Neural-network predictions for real and hypothetical materials (not calculations).

Compound  Method  Remark  Interface separation energy [J/m2]
cubic SrTiO3(100)/cubic SnTe(100) junction  ML-r2SCAN+rVV10  this method failed a lab check  0.6
Fm-3m ThN(100) on Fm-3m ScB12(110), fit 3  ML-r2SCAN+rVV10  this method failed a lab check  3.3
cubic SnTe(110)/orthorhombic Ru2Si(001) junction, coincidence cell 3  ML-r2SCAN+rVV10  this method failed a lab check  2.0
cubic CoSi2(111)/cubic YN(100) junction  ML-r2SCAN+rVV10  this method failed a lab check  1.8
MAX-phase Ti2AlN(0001)/orthorhombic Ag3PS4(100) junction  ML-r2SCAN+rVV10  this method failed a lab check  3.6
tetragonal MnPd(001)/tetragonal Ta2Se(001) junction  ML-r2SCAN+rVV10  this method failed a lab check  1.2
scheelite-type SrZnF4(001)/cubic Ge(110) junction  ML-r2SCAN+rVV10  this method failed a lab check  0.6
P63mc Ru7B3(10-10) on Fd-3m Si(110)  ML-r2SCAN+rVV10  this method failed a lab check  4.2